Estimated by a model fitted to DFT

Formula & Space group & System & Functional & Result \\
\hline
SiC & P6₃mc & Coᵢ migration, 4H, q=+1 & ML-predicted HSE06 hybrid DFT & migration barrier 2.23 eV \\
monoclinic HfO2 & P21/c & Ag on Hf's site next to C on O's site & ML-estimated HSE06 hybrid DFT & binding energy (positive if they attract) (Ag_Hf(-3) + C_O(+3) → Ag_Hf–C_O(0)) 3.62 eV \\